1. Au3CuLa2Sb4 in P-4m2: ML-DFT-r2SCAN resistivity times mean free path along best axis 20 ×10⁻¹⁶ Ω m²
2. Cu6PtSb2 in P-62m: ML-DFT-r2SCAN resistivity times mean free path along best axis 13 ×10⁻¹⁶ Ω m²
3. Au4Er3Zn2 in C2/m: ML-DFT-r2SCAN resistivity times mean free path along best axis 11 ×10⁻¹⁶ Ω m²
4. Cu2Pt3Sr3 in Cmcm: ML-DFT-r2SCAN resistivity times mean free path along best axis 25 ×10⁻¹⁶ Ω m²
5. NpPV in I4/mmm: ML-DFT-r2SCAN resistivity times mean free path along best axis 16 ×10⁻¹⁶ Ω m²
6. Ba2CuSr2 in P4/mmm: ML-DFT-r2SCAN resistivity times mean free path along best axis 29 ×10⁻¹⁶ Ω m²
7. Cr4Mn3 in P6_3/m: ML-DFT-r2SCAN resistivity times mean free path along best axis 15 ×10⁻¹⁶ Ω m²
8. Sc4AuGaC2 in P-6m2: ML-DFT-r2SCAN resistivity times mean free path along best axis 15 ×10⁻¹⁶ Ω m²
9. Co3GaSc4 in Pmm2: ML-DFT-r2SCAN resistivity times mean free path along best axis 16 ×10⁻¹⁶ Ω m²
10. GeN2PbSc4 in P-6m2: ML-DFT-r2SCAN resistivity times mean free path along best axis 12 ×10⁻¹⁶ Ω m²
11. Cu4GaSc4 in C2/m: ML-DFT-r2SCAN resistivity times mean free path along best axis 13 ×10⁻¹⁶ Ω m²
12. FeRh5Ta2 in I4/mmm: ML-DFT-r2SCAN resistivity times mean free path along best axis 14 ×10⁻¹⁶ Ω m²
13. CuIn3Mg3Pd2 in Cmmm: ML-DFT-r2SCAN resistivity times mean free path along best axis 12 ×10⁻¹⁶ Ω m²
14. Y3Ag3Al8 in Immm: ML-DFT-r2SCAN resistivity times mean free path along best axis 27 ×10⁻¹⁶ Ω m²
15. Au3AlIn7 in P21/m: ML-DFT-r2SCAN resistivity times mean free path along best axis 14 ×10⁻¹⁶ Ω m²
16. Al3Pu2Si4 in P2_1/c: ML-DFT-r2SCAN resistivity times mean free path along best axis 40 ×10⁻¹⁶ Ω m²